{"formula": "monoclinic MnK2C2SO7", "sg": "P21/m", "xc": "ML-r2SCAN shifted to the HSE06 gap", "589 nm birefringence": 0.091}
{"formula": "monoclinic intermetallic Sr5Zn4", "sg": "C2/m", "xc": "ML-r2SCAN", "interband part of Im ε(ω) at a photon energy of 0.5 eV": 81}
{"formula": "tetragonal intermetallic SrAg2Sn2", "sg": "I4/mmm", "xc": "ML-r2SCAN", "bandwidth of hyperbolic dispersion [eV]": 0.000}
{"formula": "rhombohedral Cs2ZrI6O18", "sg": "R-3", "xc": "ML-r2SCAN", "refractive index (RI)": 1.91}
{"formula": "monoclinic ThK2Br4Cl2", "sg": "C2/m", "xc": "ML-r2SCAN+rVV10", "valence-band density-of-states effective mass [mₑ]": 3.67}
{"formula": "monoclinic intermetallic PdAu5Ga4", "sg": "C2/m", "xc": "ML-r2SCAN", "ρ0 × λ [×10⁻¹⁶ Ω m²]": 13.6}
{"formula": "monoclinic CaMoP2O8", "sg": "C2/m", "xc": "ML-r2SCAN+U", "Poisson's ratio (μ)": 0.253}
{"formula": "monoclinic MgSrRbAsSeS4", "sg": "C2/m", "xc": "ML-r2SCAN+rVV10", "phonon free energy Fph(50 K) [meV atom⁻¹]": 31.9}